Machine-learning estimates, not calculations

cubic BAs (F-43m), Zn on B's site next to interstitial Be by estimated HSE06 (remark: shallow levels aren't counted) => charge-state transition level (1+/1-) referenced to the VBM 0.26 eV
2H-MoS₂ (P6₃/mmc), hafnium incorporated on the molybdenum sublattice neighboring carbon incorporated on the molybdenum sublattice (Hf_Mo–C_Mo) by ML-estimated HSE06 (remark: shallow levels aren't counted) => charge-state transition level (1-/2-) referenced to the VBM 0.66 eV
monoclinic O₂Zr, rhenium incorporated on the zirconium sublattice neighboring chlorine incorporated on the oxygen sublattice (Re_Zr–Cl_O) by surrogate HSE06 (remark: shallow levels aren't counted) => charge-state transition level (3+/2+) referenced to the VBM 2.52 eV
anatase (O₂Ti), magnesium incorporated on the titanium sublattice neighboring germanium incorporated on the titanium sublattice (Mg_Ti–Ge_Ti) by surrogate HSE06 (remark: shallow levels aren't counted) => charge-state transition level (1+/0) referenced to the VBM 0.81 eV
hexagonal BN, magnesium incorporated on the boron sublattice neighboring germanium incorporated on the boron sublattice (Mg_B–Ge_B) by ML-estimated HSE06 (remark: shallow levels aren't counted) => charge-state transition level (1-/2-) referenced to the VBM 4.15 eV
wurtzite OZn (P6₃mc), zinc-on-oxygen antisite neighboring arsenic incorporated on the oxygen sublattice (Zn_O–As_O) by estimated HSE06 (remark: shallow levels aren't counted) => charge-state transition level (4+/3+) referenced to the VBM 0.33 eV
rutile SnO2 (P42/mnm), Ta on Sn's site next to interstitial vanadium (V, which isn't a vacancy) by estimated HSE06 (remark: shallow levels aren't counted) => charge-state transition level (3+/2+) referenced to the VBM 1.98 eV
cubic O₃Y₂ (Ia3̄), tin incorporated on the yttrium sublattice neighboring chlorine incorporated on the oxygen sublattice (Sn_Y–Cl_O) by estimated HSE06 (remark: shallow levels aren't counted) => charge-state transition level (0/1-) referenced to the VBM 4.92 eV
HfZrO4 (Pc), Y on Hf's site next to interstitial F, an ordered alloy by ML-estimated HSE06 (remark: shallow levels aren't counted) => charge-state transition level (1+/0) referenced to the VBM 0.69 eV
wurtzite AlN, nitrogen monovacancy neighboring lanthanum incorporated on the aluminum sublattice (V_N–La_Al) by surrogate HSE06 (remark: shallow levels aren't counted) => charge-state transition level (1-/2-) referenced to the VBM 5.26 eV
GaInO₄Zn (P2/m), interstitial iron neighboring iron incorporated on the indium sublattice (Feᵢ–Fe_In), ordered alloy by ML-predicted HSE06 (remark: shallow levels aren't counted) => charge-state transition level (2+/1+) referenced to the VBM 1.47 eV
4H-CSi (P6₃mc), interstitial sodium neighboring tin incorporated on the carbon sublattice (Naᵢ–Sn_C) by ML-HSE06 (remark: shallow levels aren't counted) => charge-state transition level (2+/1+) referenced to the VBM 0.28 eV